ML-r²SCAN gives ErNi6Pt24Sn in P4/mmm, no. 123 a ΔHf of -0.22 eV atom⁻¹.
ML-r²SCAN gives HfRh3 on AlP(110) an interfacial energy of 0.22 J/m².
ML-r2SCAN+rVV10 predicts that a-SiMgYON (31.6 at.% Si, 8.3 at.% Mg, 1.7 at.% Y, 27.5 at.% O and 31 at.% N) (remark: a learned potential made the glass) has a Young's modulus of 160 GPa.
ML-HSE predicts that RbKAgSeCl in P4/nmm has a predicted VBM–CBM gap of 1.62 eV.
ML-r²SCAN gives a (010) slab of Au7Ba3Ge4 in C2/m, no. 12 a surface energy σ of 0.61 J/m².
ML-r2SCAN, quasi-harmonic to first order predicts that Th2B2C in R-3m has an αV/3 at 300 K (r2SCAN) of 6.5 ppm/K.
ML-r²SCAN gives amorphous Sn39In38Hf23 oxide (remark: a learned potential made the glass) a static dielectric constant ε0 of 16.2.
ML-r2SCAN+rVV10 gives RhCo2O4 in C2/m a ΔHf of -1.10 eV atom⁻¹.
ML-r2SCAN+rVV10 gives amorphous niobium silicon oxide (Nb0.58Si0.42O2.29) (remark: a learned potential made the glass) a mass density of 3.33 g cm⁻³.
ML-HSE predicts that AuGeInTe4 in I-4, no. 82 has a predicted VBM–CBM gap of 0.99 eV.
ML-r²SCAN predicts that amorphous SiO2/HfO2 with an oxide layer of 75% Sr and 25% Eu (remark: a learned potential made the glass; this method failed a lab check; the HfO2 is largely crystalline) has a threshold voltage shift of -1.008 V.
ML-r2SCAN+rVV10 with HSE06 band edges gives the Nb(110)/ML MoTe2 junction (remark: this method failed a lab check) a φBn of 0.62 eV.
ML-r²SCAN gives Mg2Y on ZnO(0001) an interfacial energy of -7.08 J/m².
an ML model of the study of a defect (r2SCAN, against HSE06's band edges) predicts that Mg(Na) in CoNa6Se4 in P63mc, no. 186 (remark: further charges may be stable) has a ΔEf of the defect at midgap under optimal growth conditions for its formation of 0.60 eV.
ML-r2SCAN+rVV10 predicts that Ca4PNSe in Cmcm has a bulk modulus of 62 GPa.
ML-DD-RSH-CAM predicts that N(O) in GeO2 (germanium oxide) in Pbcn, no. 60 (remark: further charges may be stable) has an acceptor ionization energy (0/-) of 3.94 eV.
ML-HSE gives Mg(Al) in ordered Sc0.5Al0.5N in Pmc21, no. 26 (remark: further charges may be stable) an acceptor ionization energy (0/-) of 0.46 eV.
ML-r2SCAN on a learned potential's paths gives silicon vacancy hopping in RhSi2Y in P21/m, no. 11 (path: the easiest) an Em of 1.20 eV.
ML-r²SCAN gives SrInGaP4 in P1 (at 300 K) a monoisotopic lattice thermal conductivity of 3.4 W m⁻¹ K⁻¹.
ML-r2SCAN with HSE06 band edges gives the ZrIr2/AlN(0001) contact (remark: this method failed a lab check) a φBn of 3.06 eV.
ML-r²SCAN predicts that AlSY2 in Cmcm, no. 63 has a ΔHf of -1.38 eV atom⁻¹.
ML-r2SCAN+rVV10 gives a-Hf-Te-O (cation ratio Hf:Te = 63:37) (remark: a learned potential made the glass) an energy of formation of -2.74 eV atom⁻¹.
ML-r²SCAN gives Hf4MnIn3 in P4/mmm a ΔHf of -0.18 eV atom⁻¹.
ML-r2SCAN+rVV10 gives Na(110)/Ga2O3(0001) (corundum type) (remark: this method failed a lab check) a work of separation (WoS) of 1.50 J/m².
ML-r²SCAN predicts that Sr3Mn on amorphous ZrO2 (remark: a learned potential made the glass) has an ideal work of separation with unrelaxed surfaces of 3.11 J/m².
ML-r2SCAN+rVV10 with HSE06 band edges predicts that ZnSnAs2(100) [I-42d]/Sc2O3(100) [Ia-3] has a valence band offset of ZnSnAs2 with respect to Sc2O3 of 3.49 eV.
ML-r²SCAN predicts that a (10-14) slab of AsInS13Zn13 in R3, no. 146 has a surface energy σ of 0.62 J/m².
ML-r2SCAN+rVV10 gives Ba3Bi4CuMnTe3 in C2/m, no. 12 a bulk modulus of 39.1 GPa.
ML-r2SCANh gives Nb2O17Ru2Sb2V2 in Ibam, no. 72 a ΔHf of -2.07 eV atom⁻¹.
ML-r2SCAN+rVV10 predicts that Pt(111) [Fm-3m] grown on PdGa(111) [P213] (remark: this method failed a lab check) has a work of interfacial separation of 3.63 J/m².
an ML model of a learned potential predicts that a-S-Te-Ge (34 at.% Te and 4 at.% Ge, balance S) has a mass density of 3.70 g cm⁻³.
ML-r²SCAN predicts that a single Bi ↔ Ca site swap in BiCaO4 in P21/c, no. 14 (charge: 0) has a ΔE for site exchange of a nearby atom pair of 1.89 eV.